These calculated values have been blurred a little, so none is exact

YF3 in Pnma, Mo interstitial, q = +2, orthorhombic, unpaired electrons: 2
functional: approximate HSE06
rate-limiting migration barrier (along [0 1 0]): 1.61 eV

Ga2O3, S_O–V_O complex in the +2 charge state, β-phase
functional: approximate r2SCAN
rate-limiting migration barrier (along [0 1 0]): 1.84 eV

GaP in F-43m, In atom at an interstitial site [+1], zinc-blende
functional: approximate r2SCAN
hopping barrier for long-range diffusion (in all three dimensions): 1.14 eV

AlAs, diffusing Cu interstitials [+1], zinc-blende
functional: approximate r2SCAN
migration enthalpy (in all three dimensions): 0.52 eV

AlN, C in interstitial configuration in charge state +2, wurtzite
functional: approximate r2SCAN
migration enthalpy (within the (0 0 1) plane): 1.42 eV

Sc2O3 in Ia-3, Ti interstitial, q = +2, bixbyite, unpaired electrons: 2
functional: approximate r2SCAN
hopping barrier for long-range diffusion (in all three dimensions): 2.09 eV

zinc-blende GaAs, P_As + V_As complex, q = +1
functional: approximate HSE06
kinetic barrier to long-range diffusion (in all three dimensions): 2.91 eV

WS2, interstitial Cl atoms [-1], bulk 2H
functional: approximate HSE06
remark: r2SCAN's barrier changed by -0.32 eV from the smaller supercell to the larger, so it may not be converged in the cell's size
migration enthalpy (within the (0 0 1) plane): 1.36 eV

LaAlO3, interstitial Ru in the +1 charge state, rhombohedral, unpaired electrons: 1
functional: approximate r2SCAN
migration barrier (in all three dimensions): 2.61 eV

monoclinic HfO2, interstitial S [-2]
functional: approximate r2SCAN
remark: r2SCAN's barrier changed by +0.62 eV from the smaller supercell to the larger, so it may not be converged in the cell's size; The r2SCAN search in 240 sites also met a path whose top is at only about 1.2 eV
migration barrier (within the (1 0 0) plane): 2.36 eV

Si2N2O in Cmc21, C_int, q = 0, orthorhombic
functional: approximate r2SCAN
remark: At the highest saddle the closed shell isn't the lowest electronic state
migration energy (in all three dimensions): 4.08 eV

zinc-blende ZnTe, diffusing Zr interstitials with charge +1, unpaired electrons: 3
functional: approximate r2SCAN
remark: The search reached its limit of time before it had tried every likely hop, so a lower path is likelier than usual; If the spin changes on the way, to 1 unpaired electrons, the barrier in r2SCAN could be as low as 1.38 eV
long-range migration barrier (in all three dimensions): 2.11 eV

crystalline InGaZnO4, with Ga and Zn ordered in rows, Co_i(+2), unpaired electrons: 3
functional: approximate HSE06
migration barrier (along [0 1 0]): 0.34 eV

zinc-blende ZnSe, C in interstitial configuration in the 0 charge state, unpaired electrons: 2
functional: approximate r2SCAN
remark: If the spin changes on the way, to 0 unpaired electrons, the barrier in r2SCAN could be as low as 0.99 eV; If the spin changes on the way, to 0 unpaired electrons, the barrier in HSE06 could be as low as 0.88 eV; In r2SCAN, in the smaller cell, this record's own spin lies at only 0.86 eV at the highest saddle of the path with 0 unpaired electrons
diffusion barrier (in all three dimensions): 1.22 eV

ZrSiO4 in I41/amd, As on interstitial sites carrying total charge -1, zircon-type
functional: approximate r2SCAN
hopping barrier for long-range diffusion (along [0 0 1]): 0.89 eV

ZrN, Ga_Zr with a neighbouring V_Zr, rock-salt
functional: approximate r2SCAN
remark: The lowest form has the vacancy as far from the guest as the definition allows, so they may repel, and be kept together only by the definition
diffusion barrier (in all three dimensions): 3.13 eV

NiSi2 in Fm-3m, Co_Ni–V_Ni complex, fluorite-type
functional: approximate r2SCAN
remark: The final single points moved r2SCAN's barrier by +0.30 eV, so it depends on the k-points, or on which electronic state a run finds; In r2SCAN the search met a form with two or more host atoms on other elements' sites, 2.0 eV under the path's top; The r2SCAN search in 96 sites also met a path whose top is at only about 3.0 eV
migration barrier (in all three dimensions): 4.52 eV

SiO2 in P3221, sulfur hopping via vacancies, α-quartz, on O's site, paired with a vacancy of O, charge +2
functional: approximate r2SCAN
remark: r2SCAN's barrier changed by +0.54 eV from the smaller supercell to the larger, so it may not be converged in the cell's size; The r2SCAN search in 72 sites also met a path whose top is at only about 2.7 eV; The lowest form's or the saddle's largest moves, in the smaller cell and then in HSE06, add up to over 0.8 Å, so HSE06's value is less sure
energy barrier for diffusion (excluding formation) (in all three dimensions): 4.16 eV

SiC, interstitially diffusing Ca carrying total charge +2, 4H
functional: approximate r2SCAN
migration barrier (within the (0 0 1) plane): 2.73 eV

TiO2 in P42/mnm, +2 state of diffusing Mg interstitials, rutile
functional: approximate r2SCAN
diffusion barrier (along [0 0 1]): 0.72 eV

hafnon, HfSiO4, B(i) in charge state -1
functional: approximate r2SCAN
long-range migration barrier (along [0 1 0]): 1.32 eV

litharge-type SnO, diffusing Pd interstitials [0]
functional: approximate r2SCAN
migration energy (within the (0 0 1) plane): 0.72 eV

ZnO, +3 state of substitutional F on the O sublattice diffusing with a O vacancy, wurtzite
functional: approximate r2SCAN
remark: The guest and the vacancy have formal charges of one sign, so they may repel, and be kept together only by the definition; The lowest form's or the saddle's largest moves, in the smaller cell and then in HSE06, add up to over 0.8 Å, so HSE06's value is less sure
migration barrier (within the (0 0 1) plane): 1.64 eV

BN, Ru atom at an interstitial site with charge +1, hexagonal, unpaired electrons: 1
functional: approximate r2SCAN
remark: If the spin changes on the way, to 3 unpaired electrons, the barrier in r2SCAN could be as low as 1.15 eV; If the spin changes on the way, to 3 unpaired electrons, the barrier in HSE06 could be as low as 1.23 eV
migration enthalpy (within the (0 0 1) plane): 1.99 eV